ML-DFT (r2SCAN) gives the crystalline MoCdN2/a-ZrO2 interface (remark: a learned potential made the glass) a unrelaxed work of separation of 1.74 J/m². ML-DFT (r2SCAN) predicts that the crystalline Ti3Au/a-ZrO2 interface (remark: a learned potential made the glass) has a unrelaxed work of separation of 4.29 J/m². ML-DFT (r2SCAN) predicts that the Al3Ba/a-Al2O3 interface (remark: a learned potential made the glass) has a unrelaxed work of separation of 1.37 J/m². ML-DFT (r2SCAN) predicts that the Mo3Tl/a-HfO2 interface (remark: a learned potential made the glass) has a unrelaxed work of separation of 0.96 J/m². ML-DFT (r2SCAN) gives the Al3Pt/a-HfSiO4 interface (remark: a learned potential made the glass) a unrelaxed work of separation of 1.32 J/m². ML-DFT (r2SCAN) gives crystalline HfTaC2 on amorphous HfO2 (remark: a learned potential made the glass) a unrelaxed work of separation of 2.04 J/m². ML-DFT (r2SCAN) predicts that the AlPt/a-SiO2 interface (remark: a learned potential made the glass) has a unrelaxed work of separation of 0.71 J/m². ML-DFT (r2SCAN) predicts that the Ti3W/a-HfO2 interface (remark: a learned potential made the glass) has a unrelaxed work of separation of 3.85 J/m². ML-DFT (r2SCAN) gives the crystalline WZr/a-Al2O3 interface, with 2 interfacial O atoms per nm² (remark: a learned potential made the glass) a unrelaxed work of separation of 3.28 J/m². ML-DFT (r2SCAN) predicts that crystalline HfCuN2 on amorphous Al2O3 with 2 O/nm² between them (remark: a learned potential made the glass) has a unrelaxed work of separation of 2.81 J/m². ML-DFT (r2SCAN) gives the YZr/a-SiO2 interface (remark: a learned potential made the glass) a unrelaxed work of separation of 3.04 J/m². ML-DFT (r2SCAN) predicts that VY on amorphous Al2O3 (remark: a learned potential made the glass) has a unrelaxed work of separation of 3.59 J/m². ML-DFT (r2SCAN) gives largely disordered Re3Ca on amorphous HfO2 with 4.5 O/nm² between them (remark: a learned potential made the glass) a unrelaxed work of separation of 3.45 J/m². ML-DFT (r2SCAN) gives the largely disordered PtTl/a-Al2O3 interface, with 2 interfacial O atoms per nm² (remark: a learned potential made the glass) a unrelaxed work of separation of 1.31 J/m². ML-DFT (r2SCAN) predicts that the Zn/a-SiO2 interface (remark: a learned potential made the glass) has a unrelaxed work of separation of 0.21 J/m². ML-DFT (r2SCAN) predicts that Hf3La on amorphous ZrO2 (remark: a learned potential made the glass) has a unrelaxed work of separation of 3.66 J/m². ML-DFT (r2SCAN) predicts that the TcSi3/a-Al2O3 interface (remark: a learned potential made the glass) has a unrelaxed work of separation of 1.33 J/m². ML-DFT (r2SCAN) gives the MoTa/a-Al2O3 interface (remark: a learned potential made the glass) a unrelaxed work of separation of 2.65 J/m². ML-DFT (r2SCAN) gives Tl on amorphous HfO2 with 7 O/nm² between them (remark: a learned potential made the glass) a unrelaxed work of separation of 2.61 J/m². ML-DFT (r2SCAN) gives the crystalline Cd/a-SiO2 interface (remark: a learned potential made the glass) a unrelaxed work of separation of 0.04 J/m². ML-DFT (r2SCAN) gives the crystalline NbW/a-HfO2 interface, with 7 interfacial O atoms per nm² (remark: a learned potential made the glass) a unrelaxed work of separation of 3.00 J/m². ML-DFT (r2SCAN) predicts that the Au3Y/a-HfSiO4 interface (remark: a learned potential made the glass) has a unrelaxed work of separation of 1.33 J/m². ML-DFT (r2SCAN) gives the largely disordered CaZr/a-ZrO2 interface (remark: a learned potential made the glass) a unrelaxed work of separation of 4.29 J/m². ML-DFT (r2SCAN) gives the crystalline W3Ir/a-Al2O3 interface, with 4.5 interfacial O atoms per nm² (remark: a learned potential made the glass) a unrelaxed work of separation of 2.14 J/m².